Machine-learning estimates, not calculations

{"formula": "GeSe(100) [Pnma]/CuAlO2(01-12) [R-3m] interface", "xc": "ML-estimated r2SCAN+rVV10", "work per unit area to separate the interface into two free surfaces [J m⁻²]": 0.53}
{"formula": "α-cristobalite-type SiO2(001) covered by Co(0001)", "xc": "ML-estimated r2SCAN+rVV10", "remark": "this method failed a lab check: a work of adhesion's change between two substrates", "reversible work per unit area to separate the interface into two free surfaces [J m⁻²]": 2.03}
{"formula": "YGa2(0001) [P6/mmm]/MnAs(10-10) [P63/mmc] interface", "xc": "ML-estimated r2SCAN+rVV10", "work per unit area to separate the interface into two free surfaces [J m⁻²]": 2.12}
{"formula": "Fm-3m ThSe(100) on P4/mmm TiAl(101)", "xc": "ML-estimated r2SCAN+rVV10", "work per unit area to separate the interface into two free surfaces [J m⁻²]": 1.78}
{"formula": "ThGe(100) [Fm-3m]/Co(100) [Fm-3m] interface", "xc": "ML-estimated r2SCAN+rVV10", "work per unit area to separate the interface into two free surfaces [J m⁻²]": 3.11}
{"formula": "MoP2(010) [Cmc21]/RuGe(100) [P213] interface", "xc": "ML-estimated r2SCAN+rVV10", "remark": "this method failed a lab check: work of separation", "work per unit area to separate the interface into two free surfaces [J m⁻²]": 2.6}
{"formula": "Nb21S8(100) [I4/m]/PtSi(011) [Pnma] interface", "xc": "ML-estimated r2SCAN+rVV10", "work per unit area to separate the interface into two free surfaces [J m⁻²]": 2.99}
{"formula": "MnAl(001) [P4/mmm]/BaO2(001) [I4/mmm] interface", "xc": "ML-estimated r2SCAN+rVV10", "remark": "this method failed a lab check: work of separation", "work per unit area to separate the interface into two free surfaces [J m⁻²]": 3.95}
{"formula": "HoTl(110) [Pm-3m]/InGa3N4(010) [Cm] [wurtzite (11-20)] interface", "xc": "ML-estimated r2SCAN+rVV10", "remark": "this method failed a lab check: work of separation", "work per unit area to separate the interface into two free surfaces [J m⁻²]": 2.24}
{"formula": "InTe(110) [Fm-3m]/LaCuO3(10-14) [R-3c] interface", "xc": "ML-estimated r2SCAN+rVV10", "work per unit area to separate the interface into two free surfaces [J m⁻²]": 1.35}
{"formula": "TiSi(110) [Pnma]/GeTe(11-20) [R3m] interface", "xc": "ML-estimated r2SCAN+rVV10", "remark": "this method failed a lab check: work of separation", "work per unit area to separate the interface into two free surfaces [J m⁻²]": 1.3}
{"formula": "YCo5(10-10) [P6/mmm]/LaMg(100) [Pm-3m] interface", "xc": "ML-estimated r2SCAN+rVV10", "work per unit area to separate the interface into two free surfaces [J m⁻²]": 3.44}
{"formula": "I4/mmm Mn2Au(001) on Im-3m Na(100)", "xc": "ML-estimated r2SCAN+rVV10", "work per unit area to separate the interface into two free surfaces [J m⁻²]": 1.31}
{"formula": "Zr3Ge(100) [P42/n]/NaCl(100) [Fm-3m] interface", "xc": "ML-estimated r2SCAN+rVV10", "remark": "this method failed a lab check: work of separation", "work per unit area to separate the interface into two free surfaces [J m⁻²]": 0.81}
{"formula": "KI(100) [Fm-3m]/BaTiO3(100) [P4mm] interface", "xc": "ML-estimated r2SCAN+rVV10", "work per unit area to separate the interface into two free surfaces [J m⁻²]": 0.42}
{"formula": "Fm-3m Ir2P(110) on Fm-3m MnSe(100)", "xc": "ML-estimated r2SCAN+rVV10", "remark": "this method failed a lab check: work of separation", "work per unit area to separate the interface into two free surfaces [J m⁻²]": 1.63}
{"formula": "TiC(100) [Fm-3m]/Cs2Se3(010) [Cmc21] interface", "xc": "ML-estimated r2SCAN+rVV10", "remark": "this method failed a lab check: work of separation", "work per unit area to separate the interface into two free surfaces [J m⁻²]": 0.35}
{"formula": "BaNiF6(11-20) [R-3m]/Na2Se(111) [Fm-3m] interface", "xc": "ML-estimated r2SCAN+rVV10", "work per unit area to separate the interface into two free surfaces [J m⁻²]": 0.87}
{"formula": "Fm-3m Cu(100) on P63mc CdBr2(0001)", "xc": "ML-estimated r2SCAN+rVV10", "remark": "this method failed a lab check: work of separation", "work per unit area to separate the interface into two free surfaces [J m⁻²]": 0.37}
{"formula": "P-3m1 Ta2C(10-10) on R-3c GaBO3(10-11)", "xc": "ML-estimated r2SCAN+rVV10", "remark": "this method failed a lab check: work of separation", "work per unit area to separate the interface into two free surfaces [J m⁻²]": 2.95}
{"formula": "Ta2Si(101) [I4/mcm]/SrCN2(11-20) [R-3m] interface", "xc": "ML-estimated r2SCAN+rVV10", "remark": "this method failed a lab check: work of separation", "work per unit area to separate the interface into two free surfaces [J m⁻²]": 1.19}
{"formula": "HfW2(100) [Fd-3m]/Ca3Ti2O7(100) [Cmc21] interface", "xc": "ML-estimated r2SCAN+rVV10", "remark": "this method failed a lab check: work of separation", "work per unit area to separate the interface into two free surfaces [J m⁻²]": 2.33}
{"formula": "Bi2Ru2O7(100) [Fd-3m]/HfSiS(001) [P4/nmm] interface", "xc": "ML-estimated r2SCAN+rVV10", "work per unit area to separate the interface into two free surfaces [J m⁻²]": 1.18}
{"formula": "CdCl2(0001) [R-3m]/GeSb2Te4(0001) [R-3m] interface", "xc": "ML-estimated r2SCAN+rVV10", "work per unit area to separate the interface into two free surfaces [J m⁻²]": 0.2}
{"formula": "Rh(001) on ScN(001) (rock salt structure)", "xc": "ML-estimated r2SCAN+rVV10", "remark": "this method failed its lab check", "reversible work per unit area to separate the interface into two free surfaces [J m⁻²]": 2.55}
{"formula": "Pm-3m LaPd3(100) on Fm-3m Co2FeAl(100)", "xc": "ML-estimated r2SCAN+rVV10", "work per unit area to separate the interface into two free surfaces [J m⁻²]": 4.49}
{"formula": "Im-3m Fe(100) on Fd-3m ZnAl2O4(111)", "xc": "ML-estimated r2SCAN+rVV10", "remark": "this method failed a lab check: work of separation", "work per unit area to separate the interface into two free surfaces [J m⁻²]": 2.09}
{"formula": "CuPN2(101) [I-42d]/Cu2HgSiTe4(110) [I-42m] interface", "xc": "ML-estimated r2SCAN+rVV10", "work per unit area to separate the interface into two free surfaces [J m⁻²]": 1.04}
{"formula": "TaRuSb(110) [F-43m]/Sr2B2O5(001) [P21/c] interface", "xc": "ML-estimated r2SCAN+rVV10", "work per unit area to separate the interface into two free surfaces [J m⁻²]": 1.33}
{"formula": "Pt2Ge(10-10) [P-62m]/MgAu(110) [Pm-3m] interface", "xc": "ML-estimated r2SCAN+rVV10", "work per unit area to separate the interface into two free surfaces [J m⁻²]": 2.57}
{"formula": "I4/mcm Hf2Ge(112) on Fm-3m NiSi2(110)", "xc": "ML-estimated r2SCAN+rVV10", "work per unit area to separate the interface into two free surfaces [J m⁻²]": 3.07}
{"formula": "LaTaO4(100) [P21/c]/Ag2ZnSnS4(001) [I-42m] interface", "xc": "ML-estimated r2SCAN+rVV10", "work per unit area to separate the interface into two free surfaces [J m⁻²]": 0.74}